Estimated by a model fitted to DFT

| crystal | method | remark | work of separation [J/m²] |
|---|---|---|---|
| P6_3mc CdSe(0001)A/P6_3/mmc WSe2(0001) interface | ML-predicted r²SCAN+rVV10 | - | 0.25 |
| Pnma Nb2C(201)/Cmce LaOS(110) interface | ML-predicted r²SCAN+rVV10 | this method failed a lab check: work of separation | 2.93 |
| P6_3/mmc Cr2AlC(0001)/P6_3/mmc Sr(0001) interface | ML-predicted r²SCAN+rVV10 | - | 2.2 |
| Pmmn RuB2(110) on Pm-3m TiIr3(110) | ML-predicted r²SCAN+rVV10 | - | 5.18 |
| Pm-3m VRh3(110)/C2/c Cu6Sn5(001) interface | ML-predicted r²SCAN+rVV10 | - | 4.1 |
| I41md NbP(101) on P63/mmc C(0001) | ML-predicted r²SCAN+rVV10 | - | 0.36 |
| P63/mcm Nb5N6(0001) on P63/mmc TaS2(0001) | ML-predicted r²SCAN+rVV10 | - | 2.44 |
| Cmcm ZrGe2(001)/P4/mbm Nb3Si2(100) interface | ML-predicted r²SCAN+rVV10 | - | 3.09 |
| Fm-3m Ni(111) on Pnma PbBr2(101) | ML-predicted r²SCAN+rVV10 | this method failed a lab check: work of separation | 0.89 |
| Cmce Ga(100)/Pm-3m TiRu(111) interface | ML-predicted r²SCAN+rVV10 | - | 4.19 |
| Cmcm HfTe5(010)/R-3m YOF(01-12) interface | ML-predicted r²SCAN+rVV10 | this method failed a lab check: work of separation | 0.27 |
| P6_3/mmc Co(10-10)/Pbca HfO2(010) interface | ML-predicted r²SCAN+rVV10 | this method failed a lab check: work of separation | 1.76 |